Please note that all values here are machine-learned estimates of the indicated method's results, not actual calculations or measurements. Some random noise has been added.

For a substitutional carbon atom located at the Si(100)/Hf boundary (remark: an idealized interface), the ML-estimated r2SCAN meta-GGA interface segregation energy (referenced to the dopant inside the semiconductor, negative if the best interface site attracts it) is about -1.4 eV.
Within the ML-estimated r2SCAN meta-GGA approximation, the segregation energy (energy change on moving the dopant from inside the semiconductor to its most stable interface site) for an extra vanadium atom between lattice sites sitting between the amorphous SiO₂ film and the Ge(100) surface (remark: an idealized interface; a learned potential made the glass) takes the value about -2.9 eV.
Question: For the oxygen interstitial in the interfacial region of BaSi₆/Si(100) (remark: an idealized interface), what is the interfacial segregation energy in ML-estimated r2SCAN meta-GGA? Answer: -2.0 eV.
Q: What is the ML-estimated r2SCAN meta-GGA dopant segregation energy for an interstitial chlorine atom at the interface that Si(110) forms with HfRh₃ (relaxed from COD 1537856) (remark: an idealized interface)? A: -3.40 eV.
